Calculated results with some random noise added

## corundum Al<sub>2</sub>O<sub>3</sub> in R-3c, Au<sub>i</sub> migration, 1- charge state
approximate DFT (r2SCAN) results
remark: In r2SCAN a form with the displaced host atom further from the guest, or the host further rearranged, lies up to 0.1 eV below the lowest compact form
three-dimensional migration energy: 1.11 eV